Machine-learning estimates, not calculations

At the ML-predicted r2SCAN+rVV10 level, hexagonal ZnO(10-10)/tetragonal KAlF4(001) shows a work of separation W_sep of 0.37 J m-2.
At the ML-predicted r2SCAN+rVV10 level, cubic CoGa(110)/α-CaF2(110) (remark: this method failed a lab check: work of separation) shows a work of separation W_sep of 0.61 J m-2.
At the ML-predicted r2SCAN+rVV10 level, cubic Mg3NF3(100)/cubic SnF3(100) shows a work of separation W_sep of 0.77 J m-2.
At the ML-predicted r2SCAN+rVV10 level, I41md NbAs(103) on C2/m TaSb2(10-1) shows a work of separation W_sep of 0.95 J m-2.